Estimates, from a fitted model

Columns: ML-estimated total thermal conductivity [W/m·K]; ML-estimated bulk modulus [GPa]; ML-estimated highest phonon frequency [cm-1]; ML-estimated melting point [K]; ML-estimated formation energy [eV/atom]
CaAg2S2, 1.10 63 270 1457 -1.0
Ge2Sb2O7, 2.77 36 880 1058 -1.7
MnNa2P2S8Sr (space group P21/c), 1.06 31 580 1000 -1.1
Hf3Sb4Pt3, 2.43 140 220 1858 -0.9
Y2BaO4, 2.62 120 600 2384 -3.7
lithium aluminum disulfide, 10.4 50 470 1498 -1.5
Cd2MgAsP, 1.81 60 280 1199 -0.42
cadmium germanium nitride, 21.0 160 810 1604 -0.13
ordered Ba0.2Ca0.8Te, 2.92 38 190 1972 -1.9
AgAl5S8, 2.33 52 520 1459 -1.2
Sm2Hf2O7 pyrochlore, 1.94 170 770 2614 -3.8
Sm2FeBi, 1.73 60 170 1370 -0.53
S0.9Ti0.1NiAs, 10.1 110 380 1201 -0.46
CuNbSeO (space group P4/nmm), 2.52 110 540 1475 -1.3
Hf3In3P4 (space group I-43d), 10.7 100 350 1527 -0.8
Ca3GaSb3, 1.48 41 240 1355 -0.9